Estimates, from a fitted model

# ML-estimated lattice thermal conductivity [W/(m K)]; ML-estimated thermal conductivity λ [W/(m K)]; ML-estimated melting temperature [K]
GeSbTe$_{7}$Tm$_{3}$: 0.69 0.61 1300
La$_{0.66}$Lu$_{0.34}$As: 3.64 2.1 2200
Al$_{2}$As$_{7}$Co$_{2}$Ga$_{4}$Sb: 7.3 3.5 1200
S$_{4}$Sc$_{2}$Ti: 5.8 2.6 1900
In$_{2}$Rh$_{5}$Sb$_{6}$: 2.23 7.2 1300
CaFeGa: 4.84 6.3 1100
Ba$_{0.368}$Yb$_{0.552}$Fe$_{4}$Sb$_{12.04}$: 1.28 1.6 1200
CuLu: 6.1 43 1400
Nb0.16Sc0.64CoSb: 5.2 6.6 1600
AsK$_{3}$S$_{8}$Si$_{2}$ (C2/c, monoclinic): 0.91 1.0 870
Al$_{4}$CoS$_{8}$: 7.0 2.6 1400
Ba$_{3}$Li$_{4}$N$_{4}$: 2.64 2.3 1000
Ag$_{3}$As$_{2}$Ca$_{4}$P$_{3}$Zn$_{2}$: 1.61 1.4 1400
C$_{3}$Co$_{7}$: 8.5 9 1300
CoPbZr: 5.1 3.9 1400
S$_{4}$Ta: 4.89 3.8 1000
TmAgP2: 3.81 18 1400
CoSi$_{0.8}$Ge$_{0.2}$: 6.5 4.6 1600
Nb$_{0.85}$SbRh$_{0.7}$Co$_{0.3}$: 3.77 3.8 1600
Ta$_{0.88}$Fe$_{1.12}$P: 12.5 8 2000
FeIrSn$_{6}$: 1.70 5.3 1100
AlTe$_{3}$Tl$_{2}$: 0.401 0.44 1000
MgSb$_{2}$Se: 2.07 2.1 1000
Fe$_{9}$LuMn$_{3}$ (I4/mmm, tetragonal): 9.3 11 1600
OsPtSb$_{6}$: 2.53 3.1 1200
CuCa0.75Cr0.25O2: 4.60 2.7 1700
Ca$_{2}$GePt$_{3}$ (R$\bar{3}$m, rhombohedral): 3.74 33 1800
Fe$_{2.5}$Ni$_{0.5}$P: 4.94 6.0 1300
GeIr$_{2}$Ti: 4.95 6.3 2000
TaSe: 10.1 11 2000
Cr3GeSbTe7: 1.15 1.0 1000
TmNi0.12Co1.88Ge2: 5.8 21 1600